Neural-network predictions for materials that may not exist:

crystal, symmetry, functional, remark, result
MoZr/amorphous HfO₂ gate stack, -, ML-r²SCAN, a learned potential made the glass; this method failed a lab check, WF_eff 3.56 eV
MgZnGeO₃, "C2/m, No. 12", ML-r²SCAN, -, predicted bandgap 2.15 eV